1. HfFeRuTe (F-43m): ML-r²SCAN formation energy per atom -0.1 eV atom⁻¹
2. Mg2Be2ZnGeS6 (P21): ML-r²SCAN formation energy per atom -1.1 eV atom⁻¹
3. LiYNpS4 (Imma): ML-r2SCAN+rVV10 formation energy per atom -2.0 eV atom⁻¹
4. La8YAl7O24 (P-1): ML-HSE06 formation energy per atom -3.5 eV atom⁻¹
5. Ti6Nb2Bi5O24 (Cm): ML-r²SCAN formation energy per atom -2.6 eV atom⁻¹
6. C28H18Cl6O10Mn2 (P-1): ML-r2SCAN+rVV10 formation energy per atom -0.4 eV atom⁻¹
7. SrNbCO3 (C2/c): ML-r²SCAN formation energy per atom -2.3 eV atom⁻¹
8. Ba4OF6 (P-42m): ML-r²SCAN formation energy per atom -3.9 eV atom⁻¹